Estimates for ideal, clean interfaces

Task: estimate the surrogate r2SCAN+rVV10 result for Pm-3m BaNbO3(100) on Pm-3m NdCd(100).
Answer: work of separation 2.2 J/m²